Estimates for ideal, clean interfaces

Q: What does estimated r2SCAN+rVV10 give for P2$_{1}$3 PtAl(110)/P3$_{1}$21 AlAsO$_{4}$(01-12) (remark: this method failed a lab check: work of separation)?
A: The work of interfacial separation is 1.93 J/m^2.

Task: estimate the estimated r2SCAN+rVV10 result for Pnma SrRuO$_{3}$(100)/P2$_{1}$/c Ca$_{3}$WO$_{6}$(010) (remark: this method failed a lab check: work of separation).
Answer: work of interfacial separation 3 J/m^2

Q: What does estimated r2SCAN+rVV10 give for Pnma Ru$_{2}$Si(100)/Cmcm TiSi$_{2}$(010)?
A: The work of interfacial separation is 5.19 J/m^2.

Task: estimate the estimated r2SCAN+rVV10 result for Fm-3m CaF2(110) on R-3 MgTiO3(01-12).
Answer: work of interfacial separation 0.97 J/m^2

Q: What does estimated r2SCAN+rVV10 give for Fm-3m ThGe(100) on P6/mmm YCo5(0001)?
A: The work of interfacial separation is 3.31 J/m^2.

Task: estimate the estimated r2SCAN+rVV10 result for R-3 Pd$_{20}$Te$_{7}$(11-20)/Fm-3m Rh$_{2}$P(111).
Answer: work of interfacial separation 2.5 J/m^2

Task: estimate the estimated r2SCAN+rVV10 result for Fm-3m NdSe(100)/P2$_{1}$/c NdS$_{2}$(100) (remark: this method failed a lab check: work of separation).
Answer: work of interfacial separation 1.51 J/m^2

Q: What does estimated r2SCAN+rVV10 give for I4/mcm CoSn2(110) on Im-3m W(100)?
A: The work of interfacial separation is 4.12 J/m^2.